Estimated by a model fitted to DFT

{"formula": "alpha-Al2O3", "sg": "R-3c", "case": "Sn on Al's site next to Y on Al's site", "xc": "ML-hybrid DFT (HSE06)", "E_bind (energy cost of separating the pair) for (Sn_Al-Y_Al)′′ from Sn_Al′ + Y_Al× + e⁻ [eV]": 0.37}